Gd₄Al₄O₁₁ in Pm
functional: ML-r²SCAN + SOC
valence spin splitting coefficient α: 0.0887 eV Å

CsGeBrF₂ in P2₁/m
functional: ML-r²SCAN + SOC
valence spin splitting coefficient α: 0.0000 eV Å

Cs₂SrCd₂O₄ in C2/m
functional: ML-r²SCAN + SOC
valence spin splitting coefficient α: 0.0000 eV Å

AgPF₆ in Fm3̄m
functional: ML-r²SCAN + SOC
valence spin splitting coefficient α: 0.0000 eV Å

ZnGe₈S in Imm2
functional: ML-r²SCAN + SOC
valence spin splitting coefficient α: 0.1520 eV Å

Na₃MgCd₂F₉ in P3̄m1
functional: ML-r²SCAN + SOC
valence spin splitting coefficient α: 0.0000 eV Å

YVSe₂S₂ in P1̄
functional: ML-r²SCAN + SOC
valence spin splitting coefficient α: 0.0000 eV Å

Sr₃Zr₂P₂Se₁₁ in Pmmm
functional: ML-r²SCAN + SOC
valence spin splitting coefficient α: 0.0000 eV Å

W₂Te₂I in P1̄
functional: ML-r²SCAN + SOC
valence spin splitting coefficient α: 0.0000 eV Å

Ca4PCl5 in C2/m
functional: ML-r²SCAN + SOC
valence spin splitting coefficient α: 0.0000 eV Å

Ca₁₄NbBr₁₅Cl₁₀ in P222
functional: ML-r²SCAN + SOC
valence spin splitting coefficient α: 0.0695 eV Å

B₉H₁₀N₂O in P1̄
functional: ML-r²SCAN + SOC
valence spin splitting coefficient α: 0.0000 eV Å

K₅CuPoO₂ in P4/mmm
functional: ML-r²SCAN + SOC
valence spin splitting coefficient α: 0.0000 eV Å

In₇Te₅S₅ in P2/c
functional: ML-r²SCAN + SOC
valence spin splitting coefficient α: 0.0000 eV Å

Ba(OCN)I in Pnma
functional: ML-r²SCAN + SOC
valence spin splitting coefficient α: 0.0000 eV Å

AcGaOS2 in P4/nmm
functional: ML-r²SCAN + SOC
valence spin splitting coefficient α: 0.0000 eV Å

Sr₂SiS₈O₂₈ in P2₁/c
functional: ML-r²SCAN + SOC
valence spin splitting coefficient α: 0.0000 eV Å

GaP3N6 in Pna21
functional: ML-r²SCAN + SOC
valence spin splitting coefficient α: 0.0593 eV Å

B2Bi4O9 in P-3c1
functional: ML-r²SCAN + SOC
valence spin splitting coefficient α: 0.0000 eV Å

Se15H10S4O2 in P-1
functional: ML-r²SCAN + SOC
valence spin splitting coefficient α: 0.0000 eV Å

Rb₁₂GaGe₄TaS₁₈ in Cm
functional: ML-r²SCAN + SOC
valence spin splitting coefficient α: 0.0603 eV Å

C₈O₈CuF₆N₄Sb in P1̄
functional: ML-r²SCAN + SOC
valence spin splitting coefficient α: 0.0000 eV Å

Rb₄Ta₂O₇ in C2/c
functional: ML-r²SCAN + SOC
valence spin splitting coefficient α: 0.0000 eV Å

RaCu₂PdO₅ in P4̄m2
functional: ML-r²SCAN + SOC
valence spin splitting coefficient α: 0.0784 eV Å

Ca₃P₃N₇ in P2/c
functional: ML-r²SCAN + SOC
valence spin splitting coefficient α: 0.0000 eV Å

Rb2Li2PuO4 in Cm
functional: ML-r²SCAN + SOC
valence spin splitting coefficient α: 0.1048 eV Å

MnSe₂O₅ in P1̄
functional: ML-r²SCAN + SOC
valence spin splitting coefficient α: 0.0000 eV Å

Cs8Tl4BrCl7F4 in Pc
functional: ML-r²SCAN + SOC
valence spin splitting coefficient α: 0.0892 eV Å

Lu₂Se₄O₁₅ in P2₁/c
functional: ML-r²SCAN + SOC
valence spin splitting coefficient α: 0.0000 eV Å

Ag₃PtGd₃O₈ in C2/m
functional: ML-r²SCAN + SOC
valence spin splitting coefficient α: 0.0000 eV Å

Ca₅Ge₂Po₂ in P2₁/c
functional: ML-r²SCAN + SOC
valence spin splitting coefficient α: 0.0000 eV Å

KTl3Cr2O8 in P-3m1
functional: ML-r²SCAN + SOC
valence spin splitting coefficient α: 0.0000 eV Å